These calculated values have been blurred a little, so none is exact

[approximate r²SCAN] rutile TiO2, Ca hopping between interstitial positions, doubly positive (remark: The test that the top is a first-order saddle didn't settle): energy barrier for migration along [0 0 1] = 1.12 eV
[approximate HSE] wurtzite GaN (P63mc), As on N's site next to Mg on Ga's site (remark: As_N–Mg_Ga can rearrange into a lower defect): pair binding energy (positive if bound) for (As_N-Mg_Ga) (q = 0) formed from As_N (q = +1) + Mg_Ga (q = -1) = 1.15 eV
[approximate HSE] monoclinic HfO2 (P21/c), S on O's site next to S on O's site (remark: a level of S_O–S_O may be missing): transition level ε(+4/+2) measured from the VBM = 1.16 eV
[approximate HSE] β-Ga2O3 (C2/m), Al on Ga's site next to N on O's site (remark: Al_Ga–N_O(+3) has rearranged away from the named sites): pair binding energy (positive if bound) for (Al_Ga-N_O) (q = +3) formed from Al_Ga (q = 0) + N_O (q = +3) = 0.34 eV
[approximate HSE] sphalerite-type CdTe, (Na_Cd–Na_Cd) defect complex (remark: a lower state of Na_Cd–Na_Cd(0) may be missing): transition level ε(0/-2) measured from the VBM = -0.22 eV
[approximate HSE] SiGe (F-43m), Zn migration by the interstitial mechanism, ordered zinc-blende, charge +2: migration energy (Em) for three-dimensional transport = 0.27 eV
[approximate r²SCAN] ordered zinc-blende InGaAs2, Al hopping between interstitial positions, triply positive: Em in the (0 0 1) plane = 0.68 eV
[approximate r²SCAN] rutile GeO2, S hopping between interstitial positions, doubly positive: energy barrier for migration along [1 1 0] = 2.04 eV
[approximate HSE] C (Fd-3m), Mg on C's site next to O on C's site: transition level ε(+2/+1) measured down from the CBM = 4.42 eV
[approximate r²SCAN] wurtzite BeO, P hopping between interstitial positions, singly negative: migration energy (Em) for three-dimensional transport = 1.62 eV
[approximate HSE] alpha-quartz SiO2 (P3_221, no. 154), (As_Si–N_O) defect complex (remark: the host may rearrange around As_Si–N_O(-2)): pair binding energy (positive if bound) for (As_Si-N_O) (q = -2) formed from As_Si (q = -1) + N_O (q = -1) = -0.94 eV
[approximate HSE] fluorite CaF2, (Na_Ca–Y_Ca) defect complex: transition level ε(+1/0) measured down from the CBM = 8.58 eV
[approximate r²SCAN] tetragonal SrTiO3, Au hopping between interstitial positions, singly positive: migration energy (Em) for three-dimensional transport = 1.4 eV
[approximate HSE] Hf1 O4 Zr1 (Pc, no. 7), (La_Zr–V_O) defect complex, chemically ordered alloy: transition level ε(-1/-3) measured down from the CBM = 0.34 eV
[approximate r²SCAN] zinc-blende BN, Au hopping between interstitial positions, singly negative: migration energy (Em) for three-dimensional transport = 5.08 eV
[approximate r²SCAN] zircon-type HfSiO4, C hopping between interstitial positions, net charge +4: energy barrier for migration along [0 0 1] = 1.92 eV
[approximate HSE] 4H-SiC, (N_C–P_C) defect complex: pair binding energy (positive if bound) for (N_C-P_C) (q = +2) formed from N_C (q = +1) + P_C (q = +1) = -0.51 eV
[approximate r²SCAN] hexagonal La2O3, N–vacancy pair moving on the O sublattice, singly negative (remark: At the highest saddle the closed shell isn't the lowest electronic state): Em in the (0 0 1) plane = 1.1 eV
[approximate HSE] monoclinic ZrO2 (P2_1/c, no. 14), (Ge_Zr–La_Zr) defect complex (remark: the host may rearrange around Ge_Zr–La_Zr(+1)): transition level ε(+2/+1) measured from the VBM = 0.06 eV
[approximate HSE] c-In2O3, (Hf_In–N_O) defect complex: transition level ε(+2/+1) measured from the VBM = 1.42 eV
[approximate r²SCAN] bulk 2H-WS2, B hopping between interstitial positions, singly negative: Em in the (0 0 1) plane = 1.68 eV
[approximate r²SCAN] zinc-blende BAs, Mo hopping between interstitial positions, singly positive, unpaired electrons: 1 (remark: If the spin changes on the way, to 3 unpaired electrons, the barrier in r2SCAN could be as low as 3.10 eV; If the spin changes on the way, to 3 unpaired electrons, the barrier in HSE06 could be as low as 3.05 eV): migration energy (Em) for three-dimensional transport = 3.14 eV
[approximate HSE] β-Si3N4, (C_N–Mg_Si) defect complex (remark: C_N–Mg_Si can rearrange into a lower defect): pair binding energy (positive if bound) for EF = Ev + Eg/2 = -1.27 eV
[approximate HSE] α-Al2O3 (R-3c, no. 167), (Ca_Al–V_O) defect complex: pair binding energy (positive if bound) for (Ca_Al-V_O) (q = -1) formed from Ca_Al (q = -1) + V_O (q = 0) = 0.68 eV